Q: What does ML-r2SCAN+rVV10 with HSE06 band edges give for cubic TiW(111) [bcc (111)] deposited on cubic Si(111), fit 2 (remark: this method failed a lab check)?
A: The Schottky barrier to the conduction band is 0.30 eV.

Task: estimate the ML-r2SCAN+rVV10 result for amorphous Al96Zr4 oxynitride with 40% N (remark: a learned potential made the glass).
Answer: mass density (ρ) 3.22 g/cm^3

Task: estimate the ML-r2SCAN+U result for CaGeVS4 in Pnma.
Answer: bulk elastic modulus 55 GPa

Task: estimate the ML-r2SCAN+rVV10 result for the (112) face of orthorhombic Nb2N3 in Pnma.
Answer: WF 4.60 eV

Q: What does ML-r2SCAN+rVV10 give for amorphous H24Si76 (ρ = 2.080 g/cm³) (remark: a learned potential made the glass)?
A: The E_form is 0.22 eV/atom.

Q: What does ML-r2SCAN meta-GGA give for PdW in C2/m?
A: The E_form is 0.02 eV/atom.

Q: What does ML-r2SCAN meta-GGA give for CsSrHfTaO6 in Cmcm?
A: The E_form is -3.25 eV/atom.

Q: What does ML-r2SCAN+rVV10 give for Pm-3m ZrIr3(111) on P41212 SiO2(101) (remark: this method failed a lab check)?
A: The interface separation energy is 2.77 J m⁻².